melt-quenched amorphous GeSbTe (atomic ratio Ge:Sb:Te = 8:29:63) / ML-r²SCAN with HSE06's shift (remark: a learned potential made the glass; this method failed a lab check) / predicted optical band gap E_g from the Tauc plot 0.63 eV
melt-quenched amorphous Si–K–P–O (26.1 at.% Si, 6.1 at.% K, 3.6 at.% P and 64.2 at.% O) / ML-r²SCAN with HSE06's shift (remark: a learned potential made the glass; this method failed a lab check) / predicted optical band gap E_g from the Tauc plot 6.98 eV
melt-quenched amorphous Y–Na–Bi–Si–O (15.3 at.% Y, 14.8 at.% Na, 9.9 at.% Bi, 4.9 at.% Si and 55.1 at.% O) / ML-r²SCAN with HSE06's shift (remark: a learned potential made the glass; this method failed a lab check) / predicted optical band gap E_g from the Tauc plot 3.69 eV
melt-quenched amorphous Pb–Na–P–Ba–O (30.9 at.% Pb, 7.1 at.% Na, 5.7 at.% P, 3.8 at.% Ba and 52.5 at.% O) / ML-r²SCAN with HSE06's shift (remark: a learned potential made the glass; this method failed a lab check) / predicted optical band gap E_g from the Tauc plot 2.84 eV